Estimated by a model fitted to DFT

Q: What does estimated r²SCAN+rVV10 give for C2/m Ni3Sn4(20-1) on Fm-3m Th(100)?
A: The work per unit area to separate the interface into two free surfaces is 2.76 J m-2.

Q: What does estimated r²SCAN+rVV10 give for Fm-3m Au(100) on Fd-3m PrPt2(100)?
A: The work per unit area to separate the interface into two free surfaces is 2.92 J m-2.

Q: What does estimated r²SCAN+rVV10 give for P4/mmm TiAl(001) on F-43m BAs(110) (remark: this method failed a lab check: work of separation)?
A: The work per unit area to separate the interface into two free surfaces is 3.84 J m-2.

Task: estimate the estimated r²SCAN+rVV10 result for Cmcm CaAg(001) on P6222 NbGe2(10-10).
Answer: work per unit area to separate the interface into two free surfaces 1.85 J m-2

Task: estimate the estimated r²SCAN+rVV10 result for NaCl (110) [Fm-3m] grown on KNdTe2 (10-14) [R-3m].
Answer: work per unit area to separate the interface into two free surfaces 0.37 J m-2

Task: estimate the estimated r²SCAN+rVV10 result for P63/mmc Ru(10-11) on Fm-3m ZrC(100).
Answer: work per unit area to separate the interface into two free surfaces 3.39 J m-2

Task: estimate the estimated r²SCAN+rVV10 result for NdPt2 (110) [Fd-3m] grown on Pd3B (001) [Pnma].
Answer: work per unit area to separate the interface into two free surfaces 3.16 J m-2

Q: What does estimated r²SCAN+rVV10 give for Fm-3m PbSe(100) on Pm-3m SrTiO3(100)?
A: The work per unit area to separate the interface into two free surfaces is 0.59 J m-2.

Q: What does estimated r²SCAN+rVV10 give for Cu (110) [Fm-3m] grown on Pb (100) [Fm-3m]?
A: The work per unit area to separate the interface into two free surfaces is 1.98 J m-2.

Q: What does estimated r²SCAN+rVV10 give for BiOCl (001) [P4/nmm] grown on Ba3In2O6 (001) [I4/mmm]?
A: The work per unit area to separate the interface into two free surfaces is 0.3 J m-2.

Task: estimate the estimated r²SCAN+rVV10 result for V3Si (100) [Pm-3n] grown on CuAu3 (111) [Pm-3m].
Answer: work per unit area to separate the interface into two free surfaces 3.17 J m-2

Task: estimate the estimated r²SCAN+rVV10 result for Cr3C (010) [Pnma] grown on Ni3N (0001) [P6322].
Answer: work per unit area to separate the interface into two free surfaces 5.66 J m-2